Rough figures, taken from calculations and perturbed at random

crystal; symmetry; system; method; remark; result
h-BN; P63/mmc; Si at the B position adjacent to a B-on-N antisite defect; approximate HSE06; -; binding energy (positive if they attract) (B_N(-1) + Si_B(+1) → B_N–Si_B(0)) 1.78 eV
rhombohedral perovskite LaAlO3; -; N at the O position adjacent to Hf at the Al position; approximate HSE06; -; binding energy (positive if they attract) (between neutral defects) 4.01 eV
monoclinic HfO2; -; missing O atom adjacent to Sn at the Hf position; approximate HSE06; -; transition level below conduction band (-1/-2) 0.49 eV
α-Al2O3; R-3c; C on Al's site next to Ca on Al's site; approximate HSE06; -; transition level above valence band (+1/0) 0.67 eV
bromellite (BeO); -; interstitial H atom adjacent to B at the Be position; approximate HSE06; -; binding energy (positive if they attract) (Fermi level at mid-gap) -0.21 eV
monoclinic ordered Hf0.5Zr0.5O2; Pc; Sr at the Hf position adjacent to La at the Hf position, alloy in an ordered configuration; approximate HSE06; "the host may rearrange around La_Hf–Sr_Hf(+1); the host may rearrange around Sr_Hf(+1)"; binding energy (positive if they attract) (La_Hf(0) + Sr_Hf(+1) → La_Hf–Sr_Hf(+1)) 0.21 eV
baddeleyite (ZrO2); -; N at the O position adjacent to Ca at the Zr position; approximate HSE06; the host may rearrange around Ca_Zr–N_O(0); binding energy (positive if they attract) (Ca_Zr(-2) + N_O(+2) → Ca_Zr–N_O(0)) 1.11 eV
diamond cubic Si; Fd-3m; interstitial Cu atom; approximate HSE06; -; transition level above valence band (+1/0) 0.56 eV
zinc blende GaAs; F-43m; Si at the As position adjacent to O at the As position; approximate HSE06; "the host may rearrange around O_As–Si_As(-2); the host may rearrange around O_As(-1)"; binding energy (positive if they attract) (O_As(-1) + Si_As(-1) → O_As–Si_As(-2)) 0.36 eV
cubic MgO; Fm-3m; Ga at the Mg position adjacent to B at the Mg position; approximate HSE06; -; transition level above valence band (+2/0) 5.38 eV
tetragonal GeO2; P42/mnm; migration of the Ca interstitial, rutile, doubly positive; approximate HSE06; -; migration barrier (along [0 0 1]) 0.31 eV
alpha-quartz SiO2; -; missing O atom adjacent to N at the O position; approximate HSE06; N_O–v_O(+1) has rearranged away from the named sites; binding energy (positive if they attract) (N_O(0) + v_O(+1) → N_O–v_O(+1)) 4.13 eV
cubic Sc2O3; Ia-3; Mg on Sc's site next to N on O's site; approximate HSE06; -; binding energy (positive if they attract) (Mg_Sc(-1) + N_O(+2) → Mg_Sc–N_O(+1)) 0.77 eV
wurtzite AlN; P63mc; interstitial H atom adjacent to Li at the Al position; approximate HSE06; -; binding energy (positive if they attract) (between neutral defects) 5.17 eV
NiSi2; Fm-3m; Ru migration by the vacancy mechanism, fluorite-type, on Ni's site, paired with a vacancy of Ni; approximate r2SCAN; "The final single points moved r2SCAN's barrier by +0.33 eV, so it depends on the k-points, or on which electronic state a run finds; In r2SCAN the search met a form with two or more host atoms on other elements' sites, 2.3 eV under the path's top; The r2SCAN search in 96 sites also met a path whose top is at only about 3.0 eV"; migration barrier (in all three dimensions) 4.25 eV
cubic CaF2; Fm-3m; F self-interstitial adjacent to a missing Ca atom; approximate HSE06; v_Ca–F_i(-3) may not be converged; transition level below conduction band (-2/-3) 6.46 eV